Approximate values from a learned model for known or invented materials (not simulated directly)

We ran ML-r2SCAN on Cr2GaInS8Te (space group No. 147) (T = 300 K) and found that its frequency ω at which the normalized cumulative κL reaches 50% is 41.6 1/cm. When yttrium bismuth vanadium oxide (YBiV2O8) (space group No. 119) (T = 300 K) is calculated with ML-r2SCAN, the frequency ω at which the normalized cumulative κL reaches 50% is 59.2 1/cm. When Cd3SeTe3 (space group No. 11) (T = 300 K) is calculated with ML-r2SCAN+rVV10, the frequency ω at which the normalized cumulative κL reaches 50% is 20.2 1/cm. When Ba3LaBiS6 (space group R-3c) (at 300 K) is calculated with ML-r2SCAN+rVV10, the frequency ω at which the normalized cumulative κL reaches 50% is 33.2 1/cm. We ran ML-r2SCAN on AsSbSi (space group No. 14) (T = 300 K) and found that its frequency ω at which the normalized cumulative κL reaches 50% is 39.8 1/cm. We ran ML-r2SCAN+rVV10 on ordered Y2Te2.5Se0.5 (space group No. 12) (T = 300 K) and found that its frequency ω at which the normalized cumulative κL reaches 50% is 36.0 1/cm. When Ca2V2O7 (space group Fd-3m) (at 300 K) is calculated with ML-r2SCAN, the frequency ω at which the normalized cumulative κL reaches 50% is 114 1/cm. We ran ML-r2SCAN on neodymium ruthenium oxide (Nd3RuO6) (space group No. 148) (T = 300 K) and found that its frequency ω at which the normalized cumulative κL reaches 50% is 52.3 1/cm. When O10Si4Zr (space group No. 65) (T = 300 K) is calculated with ML-r2SCAN, the frequency ω at which the normalized cumulative κL reaches 50% is 116 1/cm. We ran ML-r2SCAN on nickel titanium oxide (Ni2TiO5) (space group No. 2) (T = 300 K) and found that its frequency ω at which the normalized cumulative κL reaches 50% is 80.3 1/cm. When ordered Cs1.5K0.5S (space group No. 115) (T = 300 K) is calculated with ML-r2SCAN+rVV10, the frequency ω at which the normalized cumulative κL reaches 50% is 23.2 1/cm. We ran ML-r2SCAN+rVV10 on Mg2OSe (space group No. 122) (T = 300 K) and found that its frequency ω at which the normalized cumulative κL reaches 50% is 59.9 1/cm. When ZnMg3Se4 (space group P-43m) (at 300 K) is calculated with ML-r2SCAN, the frequency ω at which the normalized cumulative κL reaches 50% is 46.3 1/cm. When ordered Ba0.25Ca0.75HfO3 (space group No. 6) (T = 300 K) is calculated with ML-r2SCAN, the frequency ω at which the normalized cumulative κL reaches 50% is 57.5 1/cm. When Be2O7Sb2 (space group No. 74) (T = 300 K) is calculated with ML-r2SCAN, the frequency ω at which the normalized cumulative κL reaches 50% is 79.1 1/cm. We ran ML-r2SCAN+rVV10 on gallium selenide (Ga6Se7) (space group No. 11) (T = 300 K) and found that its frequency ω at which the normalized cumulative κL reaches 50% is 36.9 1/cm. When lithium scandium vanadium sulfide (LiScVS4) (space group No. 74) (T = 300 K) is calculated with ML-r2SCAN, the frequency ω at which the normalized cumulative κL reaches 50% is 49.6 1/cm. We ran ML-r2SCAN on Na3Gd(PO4)2 (space group P21/m) (at 300 K) and found that its frequency ω at which the normalized cumulative κL reaches 50% is 50.5 1/cm. We ran ML-r2SCAN+U on potassium magnesium fluoride (K3Mg2F7) (space group No. 139) (T = 300 K) and found that its frequency ω at which the normalized cumulative κL reaches 50% is 82.0 1/cm. We ran ML-r2SCAN on diphosphorus trisulfide (space group No. 2) (T = 300 K) and found that its frequency ω at which the normalized cumulative κL reaches 50% is 51.0 1/cm. When germanium disulfide (space group No. 166) (T = 300 K) is calculated with ML-r2SCAN+rVV10, the frequency ω at which the normalized cumulative κL reaches 50% is 71.4 1/cm. We ran ML-r2SCAN+rVV10 on ordered In0.125Al0.875Sb (space group No. 216) (T = 300 K) and found that its frequency ω at which the normalized cumulative κL reaches 50% is 43.6 1/cm. When O5SiTb2 (space group No. 31) (T = 300 K) is calculated with ML-r2SCAN, the frequency ω at which the normalized cumulative κL reaches 50% is 51.3 1/cm. When Ca3AgBiO6 (space group R3) (at 300 K) is calculated with ML-r2SCAN, the frequency ω at which the normalized cumulative κL reaches 50% is 46.2 1/cm.